Machine-learning estimates, not calculations

Calculations on Fd-3m TiW(110) [bcc (110)] on C2/m AlNbO4(001) with ML-predicted r2SCAN+rVV10 (remark: this method failed a lab check: work of separation) yield a W$_{sep}$ of 1.68 J/m2. With ML-predicted r2SCAN+rVV10, we obtain for Ba$_{3}$SiO$_{5}$(001)/CaPtO$_{3}$(110) a W$_{sep}$ of 1.43 J/m2. With ML-predicted r2SCAN+rVV10, we obtain for Fd-3m HfMo2(111) on P-3m1 HfS2(0001) (remark: this method failed a lab check: work of separation) a W$_{sep}$ of 1.99 J/m2. With ML-predicted r2SCAN+rVV10, we obtain for LaPd$_{3}$(111)/ZrTe$_{3}$(001) a W$_{sep}$ of 1.35 J/m2. Calculations on TiN(100)/Li$_{2}$CeN$_{2}$(0001) with ML-predicted r2SCAN+rVV10 (remark: this method failed a lab check: work of separation) yield a W$_{sep}$ of 1.26 J/m2. With ML-predicted r2SCAN+rVV10, we obtain for PdSb$_{2}$(110)/Si(110) (remark: this method failed a lab check: work of separation) a W$_{sep}$ of 2.29 J/m2. Calculations on ThTe(111)/CoSn$_{2}$(100) with ML-predicted r2SCAN+rVV10 yield a W$_{sep}$ of 2.64 J/m2. Calculations on Mo$_{3}$B$_{2}$(100)/Ta$_{2}$Ni(110) with ML-predicted r2SCAN+rVV10 yield a W$_{sep}$ of 5.19 J/m2. Calculations on Pm-3m TmMg(110) on P-43m Cu3TaS4(110) with ML-predicted r2SCAN+rVV10 (remark: this method failed a lab check: work of separation) yield a W$_{sep}$ of 2.05 J/m2. With ML-predicted r2SCAN+rVV10, we obtain for RuAl(110) on Nb-ended NbB2(0001) (aluminium diboride structure) (remark: this method has passed no lab check, and failed one on pairs that react) a W$_{sep}$ of 5.2 J/m2. Calculations on a Sr(111) coating on aluminium diboride-type MgB$_{2}$(10$\bar{1}$1) with ML-predicted r2SCAN+rVV10 (remark: this method has passed no lab check, and failed one on pairs that react) yield a W$_{sep}$ of 1.54 J/m2. With ML-predicted r2SCAN+rVV10, we obtain for Ta$_{2}$GaC(0001)/NbIr$_{3}$(111) a W$_{sep}$ of 5.92 J/m2.